Y6MnSi2S14 in P3, at 300 K; ML-DFT-r2SCAN; isotopically pure lattice thermal conductivity: 1.9 W/(m K)
amorphous Se90Al10 oxynitride with 21% N; ML-DFT-r2SCAN (remark: a learned potential made the glass); formation energy: -1.4 eV/atom
Zr0.39Ta0.23Sc0.2Nb0.18O2.105 glass; ML-DFT-r2SCAN (remark: a learned potential made the glass); static dielectric constant: 22
Na4Bi2O5 in P-1, no. 2, neutral V(O) center, under oxygen-rich conditions; ML-DFT-r2SCAN; formation energy: 3.4 eV
MgRh2O4 (100) covered by SrCuAs (10-10); ML-r2SCAN+rVV10 (remark: this method failed a lab check); work of separation: 2.5 J/m²
bilayer WCu2Te4; ML-r2SCAN+rVV10 (remark: this method failed a lab check); work of separation: 0.34 J/m²
Ag5PdPb2F9 in I-4m2, no. 119; ML-DFT-HSE06; estimated band gap: 2.3 eV
KPb4S5 in I4/m, no. 87; ML-DFT-HSE06; estimated band gap: 0.0 eV